Throughout this document, values are a machine-learned model's estimates of what the named functional would produce, not calculations or measurements. Some random noise has been added.

Note on a defect pair of nickel in an interstitial position and silver in an interstitial position in ceria (CeO2) (Fm-3m, no. 225): complex binding energy (neutral pair from neutral constituents, positive = bound) with ML-estimated HSE06 hybrid DFT is 0.6 eV.
The ML-estimated r2SCAN meta-GGA data give the film-substrate work of separation (including relaxation, with the impurity remaining on the surface where it is more stable) for a film of Os (0001) on C54-structured TiSi$_{2}$ (010) with a sheet density of 4.9e14 chromium atoms per cm² at the interface (remark: not checked against measurements) as 4.7 J/m².
The ML-estimated r2SCAN meta-GGA functional places the work of separation for B-terminated VB$_{2}$ (0001) covered first with boron at 3/4 monolayer coverage and then with Pb (111) (remark: not checked against measurements) at 0.43 J/m².
Our ML-estimated r2SCAN meta-GGA estimate of the dopant segregation energy (best interface site relative to the semiconductor interior, negative if the interface is preferred) for the NiGe/Si (110) interface with nitrogen at an interstitial site (remark: an idealized interface) is -1.7 eV.
The predicted dopant segregation energy (positive if the dopant prefers the semiconductor interior to every interface site) for carbon substituting for Si at the plane of contact between Y$_{3}$Au$_{2}$ and Si (001) (remark: an idealized interface), using ML-estimated r2SCAN meta-GGA, is -1.6 eV.
For the interstitial trapping energy (energy before capture minus energy after, neutral charge states throughout) for α-Ge containing the Mo_i defect attached to a monovacancy with two Be substituted in its first shell, the ML-estimated HSE06 hybrid DFT value is about 2.5 eV.
Checked the ML-estimated r2SCAN meta-GGA work of separation after relaxation for the Cr (110)/Na$_{2}$O (111) interface with silicon at a dose of 9.6e14 cm^-2 (remark: not checked against measurements) and got 0.73 J/m².
Here the segregation energy (energy change on moving the dopant from inside the semiconductor to its most stable interface site) for the S_i defect at the interface of SiGe (110) with an overlayer of Hf$_{2}$Cu (remark: an idealized interface) is given by ML-estimated r2SCAN meta-GGA as -1.8 eV.
Our ML-estimated HSE06 hybrid DFT estimate of the binding energy (positive if they attract) (between neutral defects) for the complex formed by interstitial H and Pt substituting for Ge in zinc blende Si0.5Ge0.5 (compositionally ordered alloy) is about 2.07 eV.
We consider WSi$_{2}$ (001) coated with Sn (100), with 3.9 hydrogen atoms per square nanometre at the boundary (remark: not checked against measurements), for which the ML-estimated r2SCAN meta-GGA work of separation (relaxed separated slabs minus the joined interface, per unit area, with the impurity on its preferred side) is 1.1 J/m².
With exchange and correlation described by ML-estimated r2SCAN meta-GGA, the segregation energy (energy change on moving the dopant from inside the semiconductor to its most stable interface site) for Zr on Si (111) with interstitial fluorine at the interface (remark: an idealized interface) is -3.1 eV.
Here the interfacial work of separation for the Mo (110)/ZrN (110) boundary decorated with 13.5 atoms/nm² of boron (remark: this method has passed no lab check, and failed one on pairs that react) is given by ML-estimated r2SCAN+rVV10 as 4.5 J/m².
If ML-estimated r2SCAN meta-GGA is used for an interface holding fluorine at 2.1 atoms per nm² between Co (0001) and Pt-terminated PtCoO$_{2}$ (0001) (remark: not checked against measurements), the resulting impurity-modified work of separation is 3.59 J/m².
The best-site segregation energy (interface minus semiconductor interior) that ML-estimated r2SCAN meta-GGA assigns to one gold atom in an interstitial position at an interface site in the a-Al$_{0.9}$Mg$_{0.1}$O$_{1.45}$/SiGe (001) stack (remark: an idealized interface; a learned potential made the glass) is about -1.64 eV.
The ML-estimated HSE06 hybrid DFT prediction for the binding energy (positive if they attract) (between neutral defects) of interstitial N next to interstitial Ni in ceria (CeO2) (Fm-3m) is 2.7 eV.
Density functional theory with ML-estimated HSE06 hybrid DFT puts the neutral-interstitial binding energy for an interstitial palladium atom bound to the vacancy-dopant cluster B4V in Ge (germanium) at 2.6 eV.
In the ML-estimated HSE06 hybrid DFT description of Si on As's site next to interstitial Ti in zinc-blende GaAs (F-43m), the pair binding energy (neutral defects, positive = bound) is 1.86 eV.
System: an interface holding an amount of hydrogen equivalent to 1/3 ML between Cu (001) and TiO2-terminated BaTiO$_{3}$ (001) (remark: this method failed a lab check: a work of adhesion's change between two substrates); functional: ML-estimated r2SCAN+rVV10; relaxed work of separation (cost per unit area of detaching the film, with the impurity on the more favourable face): 1.1 J/m².
